Crystal; Symmetry; Case; Method; Remark; Result
V12O29(110) surface; C2/m; -; ML-r²SCAN; -; vacuum work function 6.14 eV
Cu2ZnSe4; P-42m; -; ML-GW (G0W0 from HSE06); -; predicted band-gap energy 0.17 eV
CaEr3Fe2Si6; I4mm; -; ML-r²SCAN; -; Drude plasma frequency 2.23 eV
amorphous Zr51Ti37Ge12 oxide; -; -; ML-r2SCAN+rVV10; a learned potential made the glass; material density 4.81 g/cm³
Hf3Ti14W4C21; R-3m; -; ML-r2SCAN, quasi-harmonic to first order; -; r2SCAN-calculated average linear thermal expansivity at T = 300 K 6.0 ppm/K
ScAs3S6; P-1; -; ML-HSE06; -; predicted band-gap energy 1.92 eV
amorphous As13Sb32Te55; -; -; ML-r2SCAN+D3; a learned potential made the glass; energy of formation 0.03 eV/atom
AuGeAs; C2; O atom occupying an As lattice site (O_As); ML-HSE06; further charges may be stable; donor level (1+/0) above Ev 0.37 eV
MgHgSi2P4; I-4; -; ML-r2SCAN+rVV10; -; effective hole mass 0.63 m0
Lu2SeF4; Pnna; -; ML-r²SCAN; -; formation energy from the elements -3.81 eV/atom
Cr6NiC2S3; Cm; -; ML-r²SCAN; -; G 65 GPa
Ca4Cu3SiO8(42-1) surface; C2/c; -; ML-r²SCAN; -; VBM depth below vacuum 3.85 eV
Na2TbYTe4; P2/m; -; ML-r²SCAN; -; r2SCAN high-frequency relative permittivity 6.61
Ti3AlSe; Pnma; -; ML-r²SCAN; -; predicted band-gap energy 0.00 eV
Cs2BeTiS4; Fddd; -; ML-r²SCAN; -; conduction-band effective mass 2.20 m0
BeCdS2(010) surface; Pna21; from the bulk band edges; ML-HSE06; -; VBM depth below vacuum 6.77 eV